a-Zn<sub>0.52</sub>In<sub>0.26</sub>Ga<sub>0.17</sub>Te<sub>0.05</sub>O<sub>1.27</sub> was studied in ML-r2SCAN+rVV10 (remark: a learned potential made the glass), where its formation energy equals -1.71 eV/atom.
Within ML-DFT (r2SCAN), Ta<sub>0.65</sub>Ni<sub>0.35</sub> amorphous alloy (remark: a learned potential made the glass) is found to have a formation energy of -0.01 eV/atom.
Within ML-DFT (r2SCAN), a-Si<sub>0.59</sub>Zr<sub>0.41</sub> (remark: a learned potential made the glass) is found to have a formation energy of -0.55 eV/atom.
amorphous Al37Zn32As31 oxide was studied in ML-r2SCAN+rVV10 (remark: a learned potential made the glass), where its formation energy equals -2.23 eV/atom.